Neural-network predictions for real and hypothetical materials (not simulated directly)

cubic double perovskite Sr2MgWO6, Sr vacancy defect (VSr), at the chemical potential limit most favorable to the defect by ML-r2SCAN with HSE06 band edges (remark: further charges may be stable) -> energy of defect formation with the Fermi level at the gap centre 1.33 eV
Sr3Al3Ge2SbO14 [P321, No. 150], C dopant on a Ge site (CGe), at the chemical potential limit most favorable to the defect by ML-r2SCAN with HSE06 band edges (remark: further charges may be stable) -> energy of defect formation with the Fermi level at the gap centre 1.22 eV
HgAs4 [P41212], Te on As's site, in the growth that favours it most by ML-r2SCAN with HSE06 band edges (remark: further charges may be stable) -> energy of defect formation with the Fermi level at the gap centre 0.75 eV
YSF [P4/nmm], O on F's site, in the growth that favours it most by ML-r2SCAN with HSE06 band edges (remark: further charges may be stable) -> energy of defect formation with the Fermi level at the gap centre 0.36 eV
Ag2GeS3 [Cmc21, No. 36], Al dopant on a Ge site (AlGe) by an ML model of the study of a defect (r2SCAN, against HSE06's band edges) (remark: further charges may be stable) -> formation energy of the defect with the Fermi level at mid-gap, under growth conditions that favour it 0.35 eV
Li4RaP2 [R-3m, No. 166], P vacancy defect (VP), at the chemical potential limit most favorable to the defect by ML-r2SCAN with HSE06 band edges (remark: further charges may be stable) -> energy of defect formation with the Fermi level at the gap centre 0.07 eV
Zn3O(SO4)2 [P21/m, No. 11], Ho dopant on a Zn site (HoZn), at the chemical potential limit most favorable to the defect by ML-r2SCAN with HSE06 band edges (remark: further charges may be stable) -> energy of defect formation with the Fermi level at the gap centre 1.13 eV
ordered In0.5Al0.5Sb [R3m, No. 160], C dopant on an In site (CIn), at the chemical potential limit most favorable to the defect by ML-r2SCAN+rVV10 with HSE06 band edges (remark: further charges may be stable) -> energy of defect formation with the Fermi level at the gap centre 3.12 eV
LiSrLuS3 [C2/m], S on Lu's site, in the growth that favours it most by ML-r2SCAN+rVV10 with HSE06 band edges (remark: further charges may be stable) -> energy of defect formation with the Fermi level at the gap centre 2.28 eV
Ca3GaGe6N11 [P21/c, No. 14], Ca vacancy defect (VCa), at the chemical potential limit most favorable to the defect by ML-r2SCAN with HSE06 band edges (remark: further charges may be stable) -> energy of defect formation with the Fermi level at the gap centre 3.07 eV
CaCdHf2As4 [I-4, No. 82], interstitial As (As_i) by an ML model of the study of a defect (r2SCAN, against HSE06's band edges) (remark: further charges may be stable) -> formation energy of the defect with the Fermi level at mid-gap, under growth conditions that favour it 1.31 eV
LiSbF6 [R-3], interstitial Zn, in the growth that favours it most by ML-r2SCAN with HSE06 band edges (remark: further charges may be stable) -> energy of defect formation with the Fermi level at the gap centre -0.35 eV